crystal	symmetry	theory	distance to the next conduction band of its spin [eV]
Bi2CrSe4Br	C2/m	ML-r²SCAN+rVV10	0.15
In2AgOsCl8	P-1	ML-r²SCAN+rVV10	0.67